ML-r²SCAN predicts that FeWHf metallic glass (atomic ratio Fe:W:Hf = 78:15:7) (remark: a learned potential made the glass) has a density of 10.63 g/cm³.
ML-r2SCAN+rVV10 with HSE06 band edges gives a RbHoS2(0001) (R-3m)/Si2CN4(100) (Aea2) stack (remark: 4f levels left out) a valence offset (film less substrate) of 3.74 eV.
ML-r2SCAN+D3 predicts that a-SbTeS (atomic ratio Sb:Te:S = 52:40:8) (remark: a learned potential made the glass) has an estimated gap without tail states of 0.98 eV.
ML-r2SCAN with HSE06's shift predicts that a-Al15.8La15Si7.7O61.5 (remark: a learned potential made the glass; this method failed a lab check) has an estimated Tauc gap of 6.10 eV.
ML-HSE06 predicts that PdFePt6 in I4mm has an estimated band gap of 0.00 eV.
ML-r2SCAN+rVV10 predicts that Ge11H13TiO2 in C2 has a mean electron effective mass of 1.78 electron masses.
ML-vdW-DF3-opt2 predicts that ordered Hf0.5Ti0.5Se2 in P2/m has a formation energy of -1.27 eV per atom.
ML-r2SCAN+rVV10 predicts that Ca8Bi4OF2 in I4/mmm has a hole mass of 0.37 m_e.
ML-HSE06 gives BaCu3PtO5 in P-1 an estimated band gap of 2.23 eV.
ML-r²SCAN predicts that Ca2Ir2InGe3 in Cm has a bulk modulus of 86 GPa.
ML-RPBE predicts that a (11-2) slab of Ba2NiPd2PtTl2In2 in Pm has an adsorption energy of N by RPBE of 0.66 eV.
ML-r2SCAN with HSE06 band edges predicts that the PdZn/6H-SiC(0001) contact (remark: this method failed a lab check) has an electron barrier of 1.43 eV.